ML estimates for real and hypothetical materials:

## Ca2Sn2AsP3 (C2), (20-1) surface, from the bulk band edges
ML-HSE06 results
ionization potential: 4.53 eV

## Sr2YbTaO6 (Fm-3m), (110) surface, from the bulk band edges
ML-r²SCAN results
ionization potential: 5.75 eV

## strontium thiogallate (SrGa2S4) (P21/c), (010) face, from the bulk band edges
ML-r²SCAN results
ionization potential: 6.21 eV

## CaMgBe4P4 (I-4m2), (100) face, from the bulk band edges
ML-HSE06 results
ionization potential: 4.80 eV